Estimates, from a fitted model

# ML-estimated melting point [K]; ML-estimated ΔH_f [eV/atom]
Hg₀.₆₉Cd₀.₃₁Se (space group No. 216): 1102 -0.36
Y₄OsMg: 1293 -0.23
Cl₄CrO: 306 -1.0
BeRb₂I₄: 705 -1.3
PrRb₃Br₆: 975 -2.1
Nb₀.₈Hf₀.₂B₁.₉₉: 3273 -0.79
SeF4: 250 -1.7
Ba₄P₂O: 1491 -1.6
SnNi₂Cu₂: 1186 -0.14
Sc₃B₂Pt₅: 1839 -1.0
CdLi: 794 -0.28
CdRb₂Sb₂S₅: 874 -0.77
TaB₁₂: 2279 -0.16
thallium(III) bromide (TlBr₃): 427 -0.58
InBr₄: 427 -0.9
NaAg3F4: 754 -1.5
Na₁₀Ge₄O₁₃ (space group No. 2): 1303 -2.1
La₂RbI₇: 868 -1.7
In₂CuTe₃I (space group No. 216): 979 -0.40
Re₃N₇ (space group No. 229): 1516 0.21
cesium pyrosulfate (Cs₂S₂O₇): 711 -1.9
Tl₂Ce: 1322 -0.43
cobalt(III) bromide (CoBr₃): 503 -0.59
Pb3SeI3Cl: 794 -0.69